Estimated by a model fitted to DFT

monoclinic ZrO2, N substituting for O next to S replacing an O atom | surrogate HSE06 | binding energy for N_O(-1) + S_O(0) → N_O–S_O(-1): 0.07 eV
beta-Ga2O3 (C2/m), Be on the Ga site next to Re at a Ga site | ML-estimated HSE06 | neutral complex dissociation energy: 2.92 eV
low quartz (SiO2), N substituting for O paired with the Cu_i defect at nearest-neighbour distance | surrogate HSE06 | stabilization energy of the pair in N_O(-1) + Cu_i(+1) → N_O–Cu_i(0): 2.01 eV
4H-SiC (P63mc), substitutional Ti on the C sublattice next to interstitial O | ML-predicted HSE06 | complex binding energy with E_F at the valence band's top: 1.63 eV
c-Si, interstitial Mn with the Na_i defect as its nearest neighbour | ML-HSE06 | binding energy of the pair in charge state +2: -0.05 eV
o-HfO2 (Pca21), interstitial C next to interstitial Mn | ML-predicted HSE06 | charge-conserving binding energy for C_i(+4) + Mn_i(+3) → C_i–Mn_i(+7): -1.56 eV
wurtzite GaN (P63mc), Fe_Ga-C_i complex | ML-HSE06 | binding energy (positive if they attract) (Fe_Ga(0) + C_i(+1) → Fe_Ga–C_i(+1)): 0.82 eV
alpha-Al2O3 (R-3c), Si on O's site next to interstitial N | ML-estimated HSE06 | binding energy of the pair in charge state +7: -0.3 eV